Estimates from a network trained on simulations for materials that may not exist (not calculations):

According to ML-HSE06, monoclinic Hf7SiO16 (space group Cm) has a clamped-ion dielectric permittivity ε(∞) of 4.0.
At the ML-r2SCAN and PBEsol+U level, tetragonal PdBMnO6 (space group P4_2nm) shows a clamped-ion dielectric permittivity ε(∞) of 16.
At the ML-r2SCAN and r2SCAN+rVV10 level, tetragonal Tl6SeCl4 (space group P4/mnc) shows a clamped-ion dielectric permittivity ε(∞) of 6.2.
At the ML-HSE06 level, orthorhombic SrMgF4 (space group Cmcm) shows a clamped-ion dielectric permittivity ε(∞) of 2.0.
According to ML-HSE06, trigonal AgBeAlO3 (space group P3m1) has a clamped-ion dielectric permittivity ε(∞) of 4.3.
According to ML-r2SCAN, orthorhombic Fr3HfFeSe3S2 (space group Pmmm) has a high-frequency dielectric constant ε∞ (r2SCAN) of 5.0.
According to ML-HSE06, on the structure from r2SCAN+rVV10, cubic GeSe (space group P2_13) has an ion-clamped dielectric constant from the HSE06 hybrid functional of 12.
According to ML-r2SCAN, rhombohedral PrGaO3 (space group R-3c) has a clamped-ion dielectric permittivity ε(∞) of 4.5.
At the ML-HSE06 level, monoclinic Li2Ta4O11 (space group C2/m) shows a clamped-ion dielectric permittivity ε(∞) of 4.1.
According to ML-r2SCAN and r2SCAN+rVV10, Y3SbS6 (space group Cmc21) has a clamped-ion dielectric permittivity ε(∞) of 7.6.
At the ML-r2SCAN level, orthorhombic Cs8AuTl3In5Si3 (space group Pmna) shows a high-frequency dielectric constant ε∞ (r2SCAN) of 9.
At the ML-r2SCAN level, tetragonal MgZnSi2As4 (space group I-4) shows a clamped-ion dielectric permittivity ε(∞) of 10.